# Learned estimates of DFT results (not first-principles results)

[ML-r2SCAN+U] CaV₅Te₂As₂O₂₂ (space group No. 2): slope of ln(magnetic moment) vs. ln(volume) = 0.09
[ML-r2SCAN+U and HSE06] Al₂Ga₄Se₉O₃₆ (space group No. 36): frequency of the most intense IR-active phonon = 788 cm-1